Estimated by a model fitted to DFT

surrogate HSE06 gives Y on Ga's site next to interstitial Be in wurtzite GaN (P63mc) an E_bind (isolated defects minus complex) for EF at the CBM of 0.37 eV.
ML-estimated HSE06 gives Ag on Zn's site next to In on Zn's site in zinc-blende ZnS (F-43m) an E_bind (isolated defects minus complex) for neutral defects of 3.05 eV.